Machine-learned estimates follow: all values approximate what the named method would give, and none is a calculation or measurement. Some random noise has been added.

This section concerns the Al (111)/rock salt-type LiF (001) interface with magnesium at an areal density of 10.4 nm^-2 (remark: not checked against measurements), whose relaxed work of adhesion in ML-DFT-r2SCAN is 0.2 J m-2.
The ML-DFT-r2SCAN interfacial work of separation for Cu (111) on anti-anatase-type Mo₂N (001) with 0.15 ML of hydrogen where the two meet (remark: not checked against measurements) is about 2.2 J m-2.
The table lists the ML-DFT-HSE06 E_bind (neutral defects, > 0 is attractive) for the complex formed by interstitial boron and interstitial sodium (Bᵢ–Naᵢ) in GaN as about 1.53 eV.
The binding energy (positive if they attract) (between neutral defects) obtained with ML-DFT-HSE06 for antimony replacing oxygen adjacent to gold in an interstitial position (Sb_O–Auᵢ) in zinc oxide is about 1.0 eV.
If ML-DFT-HSE06 is used for the (Be(Ga)–Sr(Ga)) defect complex in wurtzite GaN, the resulting E_b (energy released on pairing) for neutral pair from neutral constituents is 1.0 eV.
As for the Pt_i defect at the Yb/SiGe (110) interface (remark: an idealized interface), the segregation energy (final minus initial energy as the dopant leaves the semiconductor interior for the best interface site) with ML-DFT-r2SCAN comes out at -3.34 eV.
The table lists the ML-DFT-r2SCAN relaxed work of separation (impurity left on the energetically preferred surface) for MnP-type IrSi (011) coated with Au (001), with nitrogen at a coverage of 0.57 ML at the boundary (remark: not checked against measurements) as 1.1 J m-2.
Going by ML-DFT-HSE06, the binding energy for neutral pair from neutral constituents (positive if bound) for the titanium-zirconium pair (Ti<sub>i</sub>–Zr<sub>Si</sub>) in diamond cubic elemental silicon should be 1.51 eV.
ML-r²SCAN+rVV10 relaxed separation energy per unit area for the W (110)/orthorhombic perovskite-type CaZrO₃ (001) boundary decorated with 7.6 silicon atoms per square nanometre (remark: this method failed a lab check: a work of adhesion's change between two substrates): 1.8 J m-2.
We report the ML-DFT-HSE06 complex binding energy (neutral defects, positive if bound) for S on N's site next to Sn on B's site in h-BN (P63/mmc) as 3.6 eV.
For a cadmium–chlorine defect pair (Cd$_\text{B}$–Cl$_\text{As}$) in zinc-blende BAs, the binding energy for neutral defects (energy released on pairing) at the ML-DFT-HSE06 level of theory is 3.0 eV.
